formula  symmetry  functional  reflectance at the dip [%]
Ga6 La2 Ru1  P-3m1, no. 164  ML-r²SCAN  53.5
Hf1 Ru4 Zr1  F-43m, no. 216  ML-r²SCAN  61.7
Al1 Ga2 Pd1 Y1  Imm2, no. 44  ML-r²SCAN  48.0
YAuZn4  P-6m2  ML-r²SCAN  46.8